Compound	Space group	System	Functional	Remark	Result
single-layer tungsten disulfide contacted by cadmium (10-10)	-	-	ML-r2SCAN+rVV10	-	work of adhesion W_adh for rigid separation 0.40 J/m²
RaWO3F2	Pmmn	-	ML-HSE06 hybrid DFT	-	predicted energy band gap 5.20 eV
MgNi2As2	I4/mmm	-	ML-r2SCAN meta-GGA	-	enthalpy of formation -0.32 eV/atom
Zn0.71Ge0.24W0.05O1.34 glass	-	-	ML-r2SCAN with HSE06's shift	a learned potential made the glass; this method failed a lab check	predicted optical band gap Eg from the Tauc plot 3.14 eV
P4mm lead titanate (100) contacted by Fm-3m tantalum nitride (100)	-	-	ML-r2SCAN+rVV10 with HSE06 band edges	this method failed a lab check	ΦBn 0.18 eV
Li4LaTm2BiTe5	R3m	-	ML-r2SCAN+rVV10	without LO-TO splitting	highest optical phonon frequency at Γ 339 cm⁻¹
C4H8AgNO4S2	P21/c	(100) surface	ML-RPBE	-	energy of nitrogen adsorption with the revised Perdew–Burke–Ernzerhof (RPBE) functional 2.39 eV
P63/mmc YCuO2 (11-22) with a Pm-3m strontium titanate (110) overlayer	-	-	ML-r2SCAN+rVV10 with HSE06 band edges	-	valence band offset (SrTiO3 relative to YCuO2) -1.45 eV
film of yttrium monotelluride on aluminum nitride (0001)	-	-	ML-r2SCAN with HSE06 band edges	this method failed a lab check	ΦBn 1.15 eV
CsPdIr2Te6	P-31m	-	ML-r2SCAN+rVV10	-	modulus of rigidity (G) 14.9 GPa
Lu2Al4V2Ge9	R-3m	-	ML-r2SCAN meta-GGA	-	enthalpy of formation -0.30 eV/atom
Rb2AgScCl6	P21/c	-	ML-r2SCAN+rVV10	-	mh* 2.06 mₑ
Be2OsH6	Fm-3m	(111) surface, from the bulk band edges	ML-HSE06 hybrid DFT	-	valence band maximum below the vacuum level 6.65 eV
crystalline Zr3Mg on amorphous Al2O3	-	-	ML-r2SCAN meta-GGA	a learned potential made the glass	work of adhesion Wad for rigid separation 3.45 J/m²
NdMg2O2(PO4)	Pnma	-	ML-r2SCAN meta-GGA	-	K0 118 GPa
Si0.54La0.34Ti0.12O1.83 glass	-	-	an ML model of a learned potential	-	mass per unit volume 3.94 g/cm³
Bi3S4Br	R3m	-	an ML model of an optimally tuned hybrid with spin-orbit coupling	-	predicted energy band gap 1.22 eV
Na6SrO4	P42/nmc	-	ML-r2SCAN, quasi-harmonic to first order	-	αV/3 at room temperature (r2SCAN) 21.8 ppm/K
Zr6SnHgAs5	P63mc	(10-11) surface	ML-r2SCAN meta-GGA	-	surface energy 1.22 J/m²
Y4Ta9Sb6Rh10	Cmcm	-	ML-r2SCAN meta-GGA	-	ωp 1.89 eV
CsAg5Te3	P42/mnm	Gd on Ag's site, in the growth that favours it most	ML-r2SCAN+rVV10 with HSE06 band edges	further charges may be stable	formation energy for EF in the middle of the band gap 1.41 eV
Cs2CdZn2O4	C2/m	-	ML-r2SCAN+rVV10	-	modulus of rigidity (G) 23.6 GPa
film of IrSn on Ga2AsSb (001)	-	-	ML-r2SCAN meta-GGA	-	interfacial energy per unit area (γ_int) 0.61 J/m²
amorphous Ni73W21P6	-	-	ML-r2SCAN meta-GGA	a learned potential made the glass	density (d) 11.88 g/cm³
BaNi4Ge2	I4/mcm	Ni and Ge on each other's sites, charge: 0	ML-r2SCAN meta-GGA	-	energy cost of swapping two nearby atoms 1.62 eV
AgGa6Sn	P-1	(110) surface	an ML model of the study of adsorption in HSE06 (starting from r2SCAN's structures)	-	OH adsorption energy (HSE06) -0.05 eV
Cs2Li2As	P-3m1	-	ML-r2SCAN meta-GGA	-	predicted energy band gap 0.00 eV
Pt3Os13	Amm2	(111) surface	ML-r2SCAN meta-GGA	-	H adsorption energy (r2SCAN) -0.70 eV
Ge3B4S5O24	Amm2	-	ML-HSE06 hybrid DFT	-	predicted energy band gap 5.99 eV
Lu2MoO6	P212121	oxygen-site vacancy	ML-r2SCAN with HSE06 band edges	further charges may be stable	acceptor level (0/-) above Ev 3.88 eV
Pm-3m cesium bromide (110) contacted by Pa-3 copper disulfide (110)	-	-	ML-r2SCAN+rVV10 with HSE06 band edges	this method failed a lab check	ΦBn 4.02 eV
AlTiSe3	C2/m	(110) surface	ML-r2SCAN meta-GGA	-	work function φ 5.02 eV